# Surrogate-model predictions (not first-principles results)

AlAs/Al0.0625Ga0.9375As0.6875Sb0.3125 heterostructure, (001) orientation, at the in-plane lattice constant of In0.375Al0.625As / ML-HSE06 + spin-orbit coupling (remark: this method failed a lab check) / band offset VBM(first layer) − VBM(second layer) -0.8 eV
In0.5Ga0.5As0.5Sb0.5/ZnSe1−xTex (x = 0.9375) heterostructure, (001) orientation, at the in-plane lattice constant of InP / ML-HSE06 + spin-orbit coupling (remark: this method failed a lab check) / band offset VBM(first layer) − VBM(second layer) 0.5 eV
Al0.0625Ga0.9375As/GaAs0.4375Sb0.5625 on ZnSe(001) / ML-HSE06 + spin-orbit coupling (remark: this method failed a lab check) / band offset VBM(first layer) − VBM(second layer) -0.8 eV
Ge1−xSnx (x = 0.125)/AlAs1−xSbx (x = 0.125) heterostructure, (110) orientation, at the in-plane lattice constant of InP / ML-HSE06 + spin-orbit coupling (remark: this method failed a lab check) / band offset VBM(first layer) − VBM(second layer) 1.0 eV
In0.125Al0.125Ga0.75As/Si1−xGex (x = 0.84375) heterostructure, (110) orientation, at the in-plane lattice constant of GaAs0.75P0.25 / ML-HSE06 + spin-orbit coupling (remark: this method failed a lab check) / band offset VBM(first layer) − VBM(second layer) -0.4 eV
GaSb/In0.4375Al0.5625P0.625Sb0.375 on InAs(110) / ML-HSE06 + spin-orbit coupling (remark: this method failed a lab check) / band offset VBM(first layer) − VBM(second layer) 0.6 eV
In0.9375Ga0.0625As0.3125P0.6875/AlxGa1−xAs (x = 0.375) heterostructure, (001) orientation, at the in-plane lattice constant of GaAs / ML-HSE06 + spin-orbit coupling (remark: this method failed a lab check) / band offset VBM(first layer) − VBM(second layer) 0.1 eV
In0.3125Ga0.6875As0.4375P0.5625/InxGa1−xP (x = 0.625) heterostructure, (001) orientation, at the in-plane lattice constant of In0.25Al0.75P / ML-HSE06 + spin-orbit coupling (remark: this method failed a lab check) / band offset VBM(first layer) − VBM(second layer) 0.2 eV
Si1−xGex (x = 0.90625)/GaAs1−xSbx (x = 0.1875) heterostructure, (001) orientation, at the in-plane lattice constant of GaP0.375Sb0.625 / ML-HSE06 + spin-orbit coupling (remark: this method failed a lab check) / band offset VBM(first layer) − VBM(second layer) 0.4 eV
AlxGa1−xN (x = 0.5625)/In0.0625Al0.8125Ga0.125N heterostructure, (0001) orientation, at the in-plane lattice constant of Al0.625Ga0.375N / ML-HSE06 + spin-orbit coupling (remark: this method failed a lab check) / band offset VBM(first layer) − VBM(second layer) 0.1 eV
Si1−xGex (x = 0.53125)/Si1−xGex (x = 0.46875) heterostructure, (110) orientation, at the in-plane lattice constant of Si0.5Ge0.5 / ML-HSE06 + spin-orbit coupling (remark: this method failed a lab check) / band offset VBM(first layer) − VBM(second layer) 0.1 eV
InxAl1−xSb (x = 0.625)/In0.0625Al0.25Ga0.6875Sb heterostructure, (110) orientation, at the in-plane lattice constant of Zn0.0625Cd0.9375Te / ML-HSE06 + spin-orbit coupling (remark: this method failed a lab check) / band offset VBM(first layer) − VBM(second layer) -0.2 eV